ML estimates for real and hypothetical materials (not first-principles results)

aluminum phosphide/InGaP (In fraction 0.0625), strained to GaAs (001)
functional: ML-HSE06 with spin–orbit coupling
remark: this method failed a lab check
valence band offset (AlP relative to In0.0625Ga0.9375P): -0.60 eV

In0.375Al0.625As0.75P0.25/GaAsSb (Sb fraction 0.4375), strained to InP (001)
functional: ML-HSE06 with spin–orbit coupling
remark: this method failed a lab check
valence band offset (In0.375Al0.625As0.75P0.25 relative to GaAs0.5625Sb0.4375): -0.71 eV

Al0.5625Ga0.4375As0.75P0.25/In0.4375Ga0.5625P on GaAs(001)
functional: ML-HSE06 with spin–orbit coupling
remark: this method failed a lab check
valence band offset (Al0.5625Ga0.4375As0.75P0.25 relative to In0.4375Ga0.5625P): 0.08 eV

InGaP (In fraction 0.8125)/InGaAs (In fraction 0.5), strained to InP (001)
functional: ML-HSE06 with spin–orbit coupling
remark: this method failed a lab check
valence band offset (In0.8125Ga0.1875P relative to In0.5Ga0.5As): -0.38 eV

In0.4375Ga0.5625As0.25Sb0.75/InAsP (P fraction 0.75), strained to InAs (001)
functional: ML-HSE06 with spin–orbit coupling
remark: this method failed a lab check
valence band offset (In0.4375Ga0.5625As0.25Sb0.75 relative to InAs0.25P0.75): 0.74 eV

silicon/ZnSSe (Se fraction 0.8125), strained to Si0.09375Ge0.90625 (001)
functional: ML-HSE06 with spin–orbit coupling
remark: this method failed a lab check
valence band offset (Si relative to ZnS0.1875Se0.8125): 0.80 eV

AlAs/GaAs0.75Sb0.25 on In0.3125Ga0.6875As(001)
functional: ML-HSE06 with spin–orbit coupling
remark: this method failed a lab check
valence band offset (AlAs relative to GaAs0.75Sb0.25): -0.78 eV

InAsP (P fraction 0.5625)/In0.75Al0.25As0.5P0.5, strained to InP (001)
functional: ML-HSE06 with spin–orbit coupling
remark: this method failed a lab check
valence band offset (InAs0.4375P0.5625 relative to In0.75Al0.25As0.5P0.5): 0.16 eV

AlAs0.0625P0.375Sb0.5625/indium phosphide, strained to InP (001)
functional: ML-HSE06 with spin–orbit coupling
remark: this method failed a lab check
valence band offset (AlAs0.0625P0.375Sb0.5625 relative to InP): 0.43 eV

In0.125Ga0.875As0.1875Sb0.8125/InGaSb (In fraction 0.0625), strained to GaSb (110)
functional: ML-HSE06 with spin–orbit coupling
remark: this method failed a lab check
valence band offset (In0.125Ga0.875As0.1875Sb0.8125 relative to In0.0625Ga0.9375Sb): -0.09 eV

In0.25Ga0.75As0.25Sb0.75/In0.625Al0.375As0.8125Sb0.1875, strained to InP (001)
functional: ML-HSE06 with spin–orbit coupling
remark: this method failed a lab check
valence band offset (In0.25Ga0.75As0.25Sb0.75 relative to In0.625Al0.375As0.8125Sb0.1875): 0.63 eV

CdSeTe (Te fraction 0.875)/CdSeTe (Te fraction 0.9375), strained to CdTe (001)
functional: ML-HSE06 with spin–orbit coupling
remark: this method failed a lab check
valence band offset (CdSe0.125Te0.875 relative to CdSe0.0625Te0.9375): -0.02 eV

In0.75Al0.25As0.3125P0.125Sb0.5625/ZnSeTe (Te fraction 0.8125), strained to AlSb (001)
functional: ML-HSE06 with spin–orbit coupling
remark: this method failed a lab check
valence band offset (In0.75Al0.25As0.3125P0.125Sb0.5625 relative to ZnSe0.1875Te0.8125): 0.41 eV

InGaAs (In fraction 0.5)/Hg0.625Mg0.375S0.75Te0.25, strained to InP (110)
functional: ML-HSE06 with spin–orbit coupling
remark: this method failed a lab check
valence band offset (In0.5Ga0.5As relative to Hg0.625Mg0.375S0.75Te0.25): 0.53 eV

magnesium selenide/MgSSe (Se fraction 0.75), strained to MgSe (001)
functional: ML-HSE06 with spin–orbit coupling
remark: this method failed a lab check
valence band offset (MgSe relative to MgS0.25Se0.75): 0.05 eV

InAs0.375P0.625/In0.625Al0.375P on In0.75Al0.25As(001)
functional: ML-HSE06 with spin–orbit coupling
remark: this method failed a lab check
valence band offset (InAs0.375P0.625 relative to In0.625Al0.375P): 0.17 eV

GaN/Mg0.3125Cd0.125Zn0.5625O on GaN(0001)
functional: ML-HSE06 with spin–orbit coupling
remark: this method failed a lab check
valence band offset (GaN relative to Mg0.3125Cd0.125Zn0.5625O): 0.15 eV

cadmium selenide/In0.0625Ga0.9375As0.0625Sb0.9375, strained to GaSb (001)
functional: ML-HSE06 with spin–orbit coupling
remark: this method failed a lab check
valence band offset (CdSe relative to In0.0625Ga0.9375As0.0625Sb0.9375): -1.41 eV

Zn0.5625Mg0.4375Se/Hg0.1875Mg0.8125S on InP(001)
functional: ML-HSE06 with spin–orbit coupling
remark: this method failed a lab check
valence band offset (Zn0.5625Mg0.4375Se relative to Hg0.1875Mg0.8125S): 0.59 eV

InGaN (In fraction 0.25)/In0.0625Al0.75Ga0.1875N, strained to AlN (0001)
functional: ML-HSE06 with spin–orbit coupling
remark: this method failed a lab check
valence band offset (In0.25Ga0.75N relative to In0.0625Al0.75Ga0.1875N): 0.87 eV

InAs0.5625P0.4375/InP on Si(001)
functional: ML-HSE06 with spin–orbit coupling
remark: this method failed a lab check
valence band offset (InAs0.5625P0.4375 relative to InP): 0.40 eV

silicon/SiGe (Ge fraction 0.625), strained to ZnS0.625Te0.375 (110)
functional: ML-HSE06 with spin–orbit coupling
remark: this method failed a lab check
valence band offset (Si relative to Si0.375Ge0.625): -0.38 eV

AlAs0.875Sb0.125/AlAs0.6875Sb0.3125 on GaAs(001)
functional: ML-HSE06 with spin–orbit coupling
remark: this method failed a lab check
valence band offset (AlAs0.875Sb0.125 relative to AlAs0.6875Sb0.3125): -0.34 eV

Si/Si0.71875Ge0.28125 on Si0.375Ge0.625(001)
functional: ML-HSE06 with spin–orbit coupling
remark: this method failed a lab check
valence band offset (Si relative to Si0.71875Ge0.28125): -0.13 eV